Crystal, Method, Remark, Electron Schottky barrier [eV]
Pm-3m RuAl(111) on R-3m GaGeTe(0001), ML-r²SCAN+rVV10 with HSE06 band edges, this method failed a lab check, 0.45